## P2PtAuGa (Cmmm), (010) surface
ML-r²SCAN results
surface energy per unit area: 0.7 J m⁻²

## AlFe6Y12(211) surface (Im-3)
ML-r²SCAN results
surface energy per unit area: 1.2 J m⁻²